According to ML-r2SCAN+rVV10 with HSE06 band edges, R-3m Ti5Al2C3(0001) on R3m MoS2(0001) (remark: this method failed a lab check) has an n-SBH of 0.6 eV.
According to ML-r²SCAN, monoclinic Ni4CuGa in C2/m has a ΔE_f of -0.1 eV per atom.
According to ML-HSE06 on a learned potential's paths, vacancy-mediated nitrogen self-diffusion in orthorhombic ordered Ga0.5Al0.5N in Pmc2_1 (ion charge: -3, path: the easiest) has a migration energy of 2.8 eV.
According to ML-HSE06 + spin-orbit coupling, In0.125Al0.875As0.5625Sb0.4375/Al0.375In0.625As grown on InP(001) (remark: this method failed a lab check) has a valence band offset ΔE_v (positive if lower in In0.625Al0.375As) of 0.2 eV.
According to ML-r²SCAN, a trigonal RaZn7O8(11-20) slab in P3m1 has a valence band maximum below the vacuum level of 5.2 eV.
At the ML-r²SCAN level, the (110) surface of YbEr2Ir9C6 in P4mm shows a work function of 4.3 eV.
According to ML-r2SCAN+rVV10 with HSE06 band edges, P2_1/m HfTe3(001)/P-3m1 SrMg2N2(10-11) (remark: this method failed a lab check) has an n-SBH of 2.5 eV.
At the ML-r2SCAN+rVV10 level, P4_2/mnm GeO2(100) deposited on R-3m Bi2GeTe4(0001) (remark: this method failed a lab check) shows a work of separation of 0.3 J m-2.
According to ML-r²SCAN, KCuGaF6 in P21/c has a conduction-band effective mass of 24 mₑ.
At the ML-r2SCAN+rVV10 level, Al3Sc(111) on Sc2Si2O7(110) (thortveitite structure) (remark: this method failed a lab check) shows a work of separation of 0.8 J m-2.
According to an ML model of a dielectric-dependent hybrid + spin-orbit coupling, Na0.5K0.5NbO3/SrSnO3 grown on NdScO3(001) (remark: this method failed a lab check) has a conduction band offset ΔE_c (positive if lower in K0.5Na0.5NbO3) of 0.7 eV.
According to ML-r²SCAN, SiGe(001) contacted by Ta5Si3 has an energy per unit interface area of 1.5 J m-2.
At the ML-r2SCAN+rVV10 level, monoclinic KDyAgAsS4 in P2_1/c shows a conduction-band effective mass of 0.8 mₑ.
According to ML-r²SCAN, amorphous Al49Sr26Si25 oxynitride with 47% N (remark: a learned potential made the glass) has a dielectric constant κ (static) of 10.
At the ML-r²SCAN level, a cubic MnZr3N4(111) slab in P-43m shows a γ_surf of 1.5 J m-2.
At the ML-r²SCAN level, orthorhombic HfNi2Al in Cmcm shows a bulk modulus K of 168 GPa.
According to ML-HSE, the Co_O defect in monoclinic Ca2GeO4 in P2_1 (remark: further charges may be stable) has a donor level (+1/0) above E_v of 3.2 eV.
At the ML-r²SCAN level, a tetragonal Y2ZrPt9(100) slab in P4/mmm shows a γ_surf of 2.0 J m-2.
At the ML-r2SCAN with HSE06 band edges level, Hf on Y's site in Y2O3 in C2/m (in the growth that favours it most) (remark: further charges may be stable) shows a defect formation enthalpy with the Fermi energy at midgap of -1.5 eV.
At the ML-r2SCAN+rVV10 level, monoclinic LaCuI in C2/m shows a bare plasma frequency ω_pl of 1.9 eV.
According to ML-r2SCAN+rVV10 with HSE06 band edges, Ge vacancy in SnGe2Se2O in R-3m (in the growth that favours it most) (remark: further charges may be stable) has a defect formation enthalpy with the Fermi energy at midgap of 0.1 eV.
At the ML-r2SCAN with HSE06 band edges level, the Ce_Zn defect in monoclinic Zn3TeS2 in Cc (remark: further charges may be stable) shows a donor level (+1/0) above E_v of 2.5 eV.
At the ML-r²SCAN level, an orthorhombic Sr2CaH6(001) slab in Pnma shows a γ_surf of 0.6 J m-2.
At the ML-r2SCAN+rVV10 level, non-crystalline Sn0.4Mg0.34Ba0.26O1.4 (remark: a learned potential made the glass) shows a ρ of 5.3 g cm⁻³.